* Sc$_{2}$Po$_{2}$Mn [P4/mbm]: ML-r²SCAN imaginary dielectric function ε$_{2}$ (interband only) at 3 eV 13
* Sc$_{3}$Zr$_{2}$Se$_{8}$ [C2/m]: ML-r²SCAN imaginary dielectric function ε$_{2}$ (interband only) at 3 eV 7.5
* Sr3Zr4Ta4Co8Bi [P3m1]: ML-r²SCAN imaginary dielectric function ε$_{2}$ (interband only) at 3 eV 18
* Ca$_{5}$Si$_{7}$ [P$\bar{6}$2m]: ML-r²SCAN imaginary dielectric function ε$_{2}$ (interband only) at 3 eV 16
* CaPdGa$_{2}$Al [Imm2]: ML-r²SCAN imaginary dielectric function ε$_{2}$ (interband only) at 3 eV 10
* ZrCuP$_{2}$ [Pma2]: ML-r²SCAN imaginary dielectric function ε$_{2}$ (interband only) at 3 eV 15
* Mg2Ag5Ga [Pbam]: ML-r²SCAN imaginary dielectric function ε$_{2}$ (interband only) at 3 eV 6.1
* Sr$_{2}$Bi$_{3}$ [P4/mbm]: ML-r2SCAN+rVV10 imaginary dielectric function ε$_{2}$ (interband only) at 3 eV 9
* ThCuSi [P63/mmc]: ML-r²SCAN imaginary dielectric function ε$_{2}$ (interband only) at 3 eV 12
* Pt$_{6}$AgGe [P4/mmm]: ML-r²SCAN imaginary dielectric function ε$_{2}$ (interband only) at 3 eV 14
* ScHf4Rh4 [I4/mmm]: ML-r²SCAN imaginary dielectric function ε$_{2}$ (interband only) at 3 eV 13
* Y$_{3}$OCu$_{2}$Al$_{3}$ [R3m]: ML-r²SCAN imaginary dielectric function ε$_{2}$ (interband only) at 3 eV 11
* Zr$_{5}$Fe$_{5}$Ga$_{6}$ [Amm2]: ML-r²SCAN imaginary dielectric function ε$_{2}$ (interband only) at 3 eV 16
* LaNiAl$_{4}$Si$_{2}$ [P4/mmm]: ML-r²SCAN imaginary dielectric function ε$_{2}$ (interband only) at 3 eV 19
* SrLaAl$_{2}$NiPd [I4mm]: ML-r²SCAN imaginary dielectric function ε$_{2}$ (interband only) at 3 eV 8
* NiRhAg$_{4}$ [C2/m]: ML-r²SCAN imaginary dielectric function ε$_{2}$ (interband only) at 3 eV 10
* Ti$_{6}$ZnAl$_{2}$ [C2/m]: ML-r²SCAN imaginary dielectric function ε$_{2}$ (interband only) at 3 eV 16
* Sr2Ti3In [R-3m]: ML-r²SCAN imaginary dielectric function ε$_{2}$ (interband only) at 3 eV 9
* Sr$_{3}$VMo$_{3}$P$_{7}$Pd$_{3}$ [P4mm]: ML-r²SCAN imaginary dielectric function ε$_{2}$ (interband only) at 3 eV 12
* TbTcAl [Imma]: ML-r²SCAN imaginary dielectric function ε$_{2}$ (interband only) at 3 eV 14
* NbNi$_{5}$Au$_{6}$ [P$\bar{4}$n2]: ML-r²SCAN imaginary dielectric function ε$_{2}$ (interband only) at 3 eV 14
* RbSn$_{2}$SeO$_{3}$ [R$\bar{3}$m]: ML-r2SCAN+rVV10 imaginary dielectric function ε$_{2}$ (interband only) at 3 eV 1.1
* Ba$_{2}$Ir$_{6}$AgC [R$\bar{3}$m]: ML-r²SCAN imaginary dielectric function ε$_{2}$ (interband only) at 3 eV 13
* Ca$_{2}$RhC$_{2}$ [P$\bar{3}$m1]: ML-r²SCAN imaginary dielectric function ε$_{2}$ (interband only) at 3 eV 8